Q: What does ML-r2SCAN+rVV10 give for the KBr(001)–Sb(0001) interface (remark: this method failed a lab check)?
A: The separation work is 0.2 J/m2.

Task: estimate the ML-r2SCAN+rVV10 result for the Li2O(110)–Al(111) interface (remark: this method failed a lab check).
Answer: separation work 1.1 J/m2